Surrogate-model predictions

crystal	symmetry	system	method	remark	result
wurtzite beryllia	-	Na–Sc complex (Na_Be–Sc_Be)	surrogate HSE06	-	pair binding energy (neutral pair from neutral constituents, energy cost of separating the pair) 7.74 eV
aluminum nitride	-	As–Ta complex (As_N–Ta_Al)	ML-HSE06	-	pair binding energy (As_N^2+ + Ta_Al^2+ ⇌ (As_N-Ta_Al)^4+, energy cost of separating the pair) -1.2 eV
zinc(II) oxide	-	diffusion of interstitial P, 1+ charge state	ML-predicted r2SCAN	-	migration barrier 1.16 eV
monoclinic HfO2	P21/c	Be on Hf's site next to Mg on Hf's site	ML-predicted HSE06	shallow levels aren't counted	(+/0) defect level below the bottom of the conduction band 5.13 eV
monoclinic gallium(III) oxide	-	Al–P complex (Al_Ga–P_O)	surrogate HSE06	shallow levels aren't counted	(+/-) defect level above the top of the valence band 2.65 eV
bixbyite yttria	-	S–Na complex (S_O–Na_i)	ML-HSE06	shallow levels aren't counted	(+/0) defect level above the top of the valence band 5.24 eV
zinc-blende SiGe	-	O–vacancy complex (O_Ge–V_Si), an ordered alloy	ML-HSE06	-	pair binding energy (O_Ge^+ + V_Si^0 ⇌ (O_Ge-V_Si)^+, energy cost of separating the pair) 2.46 eV
corundum aluminum oxide	-	diffusion of interstitial Fe, 1+ charge state	ML-HSE06	-	migration barrier 2.45 eV
3C-SiC	F-43m	Al on Si's site next to Sb on C's site	ML-HSE06	-	pair binding energy (neutral pair from neutral constituents, energy cost of separating the pair) 2.6 eV
aluminum arsenide	-	In-on-Al substitution next to vanadium at an interstitial site	surrogate HSE06	shallow levels aren't counted	(+/0) defect level above the top of the valence band 1.75 eV
A-lanthana	-	Re–Zr complex (Re_La–Zr_La)	ML-estimated HSE06	-	pair binding energy (Re_La^2- + Zr_La^- ⇌ (Re_La-Zr_La)^3-, energy cost of separating the pair) 0.64 eV
rutile titania	-	Al–Mn complex (Al_Ti–Mn_i)	surrogate HSE06	shallow levels aren't counted	(4+/3+) defect level above the top of the valence band 0.25 eV
orthorhombic yttrium trifluoride	-	diffusion of interstitial Cr, 3+ charge state	ML-HSE06	-	migration barrier 1.96 eV
cubic carbon	Fd-3m	Be–In complex (Be_C–In_C)	surrogate HSE06	-	pair binding energy (Fermi level in the middle of the gap, energy cost of separating the pair) 3.14 eV
quartz (silicon dioxide)	P3221	N–Na complex (N_i–Na_i)	ML-HSE06	-	pair binding energy (Fermi level at the valence band maximum, energy cost of separating the pair) -1.6 eV
gallium(III) phosphide	-	diffusion of interstitial N, 1+ charge state	estimated r2SCAN	-	migration barrier 1.33 eV
TiC	Fm-3m	Be migration by the vacancy mechanism, rock-salt, on C's site, paired with a vacancy of C	ML-estimated r2SCAN	-	migration barrier 4.25 eV
silicon	-	K at an interstitial site next to vanadium at an interstitial site	estimated HSE06	-	pair binding energy (K_i^+ + vanadium_i^+ ⇌ (K_i-vanadium_i)^2+, energy cost of separating the pair) -0.01 eV
tetragonal STO	I4/mcm	Hf–N complex (Hf_Sr–N_i)	surrogate HSE06	-	pair binding energy (Fermi level at the conduction band minimum, energy cost of separating the pair) 0.53 eV
2H-tungsten disulphide	-	Re–vacancy complex (Re_W–V_W)	surrogate HSE06	-	pair binding energy (neutral pair from neutral constituents, energy cost of separating the pair) 1.45 eV
β-Si3N4	P63/m	Ag on Si's site next to a vacancy of N	ML-HSE06	-	pair binding energy (Ag_Si^3- + V_N^0 ⇌ (Ag_Si-V_N)^3-, energy cost of separating the pair) 2.54 eV
HfZrO4	Pc	B on Hf's site next to Ga on Hf's site, an ordered alloy	ML-estimated HSE06	-	pair binding energy (B_Hf^3- + Ga_Hf^- ⇌ (B_Hf-Ga_Hf)^4-, energy cost of separating the pair) 0.27 eV
gallium(III) arsenide	-	diffusion of interstitial C, 2+ charge state	estimated r2SCAN	-	migration barrier 1 eV
ZrO2	P21/c	B migration by the interstitial mechanism, monoclinic, charge -1	ML-predicted r2SCAN	-	migration barrier 1.57 eV